Machine-learning estimates, not calculations

At the ML-hybrid DFT (HSE06) level, Ag on Hf's site next to Sc on Hf's site in monoclinic HfO2 in P21/c (remark: shallow levels aren't counted) shows a (0/-) level relative to the valence band maximum of 0.86 eV.